- CaLa8Co7Ni3 (P63mc): ML-r²SCAN ΔE_f -0.06 eV/atom